Surrogate-model predictions

formula & symmetry & system & method & result \\
\hline
wurtzite GaN & - & V_Ga vacancy next to an extra, interstitial Be atom & ML-predicted HSE06 & binding energy (Fermi level at the valence band's top) 1.38 eV \\
wurtzite AlN & P63mc & Mn on Al's site next to Sn on Al's site & ML-estimated HSE06 & reaction energy gain for Mn_Al(-1) + Sn_Al(-1) → Mn_Al–Sn_Al(-2) -0.21 eV \\
α-quartz SiO2 & - & complex of a single Y atom replacing Si and Sc substituting for Si at nearest-neighbour separation & ML-predicted HSE06 & binding energy (positive if they attract) (Sc_Si(0) + Y_Si(+1) → Sc_Si–Y_Si(+1)) 1.5 eV \\
Hf0.5Zr0.5O2 in hafnia's polar orthorhombic form, with Hf and Zr in alternate (001) planes & - & Li_Hf-Be_i pair & ML-predicted HSE06 & binding energy (positive if they attract) (Li_Hf(+1) + Be_i(+2) → Li_Hf–Be_i(+3)) 0.69 eV \\